Machine-learning estimates for real and hypothetical materials (not calculations).

According to ML-HSE06 + spin-orbit coupling, the junction between Ge and Al0.6875In0.3125As, coherently strained to (001)-oriented Si0.75Ge0.25 (remark: this method failed a lab check) has a ΔEc (In0.3125Al0.6875As relative to Ge) of -0.09 eV.
At the ML-DD-RSH-CAM level, the point defect Li_{Ca} in Ca2V2O7 (C2/m, No. 12) (remark: further charges may be stable) shows a (-/0) charge transition level above the VBM of 2.25 eV.
According to ML-GGA-PBEsol, Sc3CuN (Imma) has an electron-phonon resistivity at 300 K of 84 μΩ cm.
According to ML-r2SCAN+rVV10, the GeO2 (101) (rutile structure)/In (101) interface (remark: this method failed a lab check) has a reversible work per unit area to separate the interface into two free surfaces of 1.05 J/m².
At the ML-GGA-PBEsol level, Ca8RuIn2 (C2/m, No. 12) shows an estimated E_gap of 0.00 eV.
At the ML model of a dielectric-dependent hybrid + spin-orbit coupling level, CaSnO3/LaScO3 on La0.5Y0.5ScO3(001) (remark: this method failed a lab check) shows a ΔEv (CaSnO3 relative to LaScO3) of -0.81 eV.
At the ML-HSE06 + spin-orbit coupling level, the junction between InP and Al0.9375Ga0.0625As0.4375Sb0.5625, coherently strained to (001)-oriented InP (remark: this method failed a lab check) shows a ΔEv (InP relative to Al0.9375Ga0.0625As0.4375Sb0.5625) of -0.53 eV.
At the ML-r2SCAN+rVV10 level, the MgF2 (100) (rutile type)/Rh (111) interface (remark: this method failed a lab check) shows a reversible work per unit area to separate the interface into two free surfaces of 0.42 J/m².
According to an ML model of a learned potential, a-Ge21Si10Se69 has a density ρ of 3.60 g/cc.
At the ML-r²SCAN level, Zr3Ru deposited on a-Al2O3 (remark: a learned potential made the glass) shows a work per unit area to separate the interface without relaxation of 3.35 J/m².
At the ML-HSE06 + spin-orbit coupling level, the junction between CdSe0.9375S0.0625 and AlSb, coherently strained to (001)-oriented AlAs0.3125Sb0.6875 (remark: this method failed a lab check) shows a ΔEc (AlSb relative to CdS0.0625Se0.9375) of 1.22 eV.
According to ML-r²SCAN, the point defect V_{Y}^0 in Y5Hg3 (P63/mcm, No. 193) (Y-rich conditions) has a defect formation energy of 1.79 eV.
According to ML-r2SCAN+rVV10 with HSE06 band edges, monolayer WSi2N4 on W(110) (remark: this method failed a lab check) has an n-type barrier height of 1.09 eV.
At the ML-r2SCAN with hybrid band edges level, an a-Al0.5La0.5O0.6N0.6 gate dielectric on GaN (remark: a learned potential made the glass; this method failed a lab check) shows an electron barrier height of 1.03 eV.
According to ML-r2SCAN+rVV10 with HSE06 band edges, CaO (100) contacted by NdSb (100) (remark: this method failed a lab check; 4f levels left out) has an n-type barrier height of 2.41 eV.
According to ML-r2SCAN+rVV10 with HSE06 band edges, the ScPO4 (100) (zircon type)/Pd (111) interface has an n-type barrier height of 2.67 eV.
At the ML-r2SCAN+rVV10 level, a KBrO3 (11-20)/δ-NbN (100) junction (remark: this method failed a lab check) shows a work per unit area to separate the interface into two free surfaces of 2.43 J/m².
At the ML-r²SCAN level, the VSi2/ZnTe (110) interface shows an interface energy E_int of 1.69 J/m².
According to ML-r²SCAN, the PdH/GaN (000-1) interface has an interface energy E_int of 0.44 J/m².
According to ML-r2SCAN with HSE06 band edges, the point defect Ag_{i} in Ag2CdSiS4 (Pna21, No. 33) (remark: further charges may be stable) has a (0/+) charge transition level above the VBM of 2.31 eV.
At the ML-r²SCAN level, ordered K0.75Na0.25NbO2F2 (P21/m, No. 11) shows a me* of 1.70 mₑ.
At the ML-r²SCAN level, a-Si0.61Sr0.34La0.05O1.293N0.228 (remark: a learned potential made the glass) shows a static relative permittivity εr of 9.3.
At the ML-DD-RSH-CAM level, the point defect N_{Se} in CuZn2AlSe4 (I-42m, No. 121) (remark: further charges may be stable) shows a (-/0) charge transition level above the VBM of 1.23 eV.
According to ML-r²SCAN, the KYS2 (110) surface (P21/c, No. 14) has an E_surf of 0.48 J/m².
According to ML-r²SCAN, the Mg5Pd4Ga (111) surface (P4/mmm, No. 123) has an E_surf of 1.16 J/m².
According to ML-HSE, Cu2MnAsS4 (P1, No. 1) has an estimated E_gap of 0.00 eV.
At the ML-r²SCAN level, LaRh on amorphous HfSiO4 (remark: a learned potential made the glass; this method failed a lab check) shows a WF_eff of 3.74 eV.
According to ML-r²SCAN, NdAlO3 (I4/mcm, No. 140) (temperature: 300) has a r2SCAN-BTE orientationally averaged lattice thermal conductivity at 300 K in the isotopically pure limit of 9.7 W/(m K).
At the ML-HSE06 + spin-orbit coupling level, the junction between In0.125Al0.375Ga0.5As0.1875Sb0.8125 and InP0.875As0.125, coherently strained to (001)-oriented InP (remark: this method failed a lab check) shows a ΔEc (InAs0.125P0.875 relative to In0.125Al0.375Ga0.5As0.1875Sb0.8125) of -0.69 eV.
At the ML-r2SCAN+rVV10 level, Li4Al2Ag2PtS18 (Pm, No. 6) (at T = 300 K) shows a kL (no isotope scattering) of 1.24 W/(m K).
According to ML-HSE06 + spin-orbit coupling, the junction between GaSb0.3125As0.6875 and In0.1875Al0.0625Ga0.75As, coherently strained to (001)-oriented InP (remark: this method failed a lab check) has a ΔEc (In0.1875Al0.0625Ga0.75As relative to GaAs0.6875Sb0.3125) of -0.15 eV.
According to ML-r2SCAN+rVV10, ZnTiO3 (P3) has a shear modulus G of 67 GPa.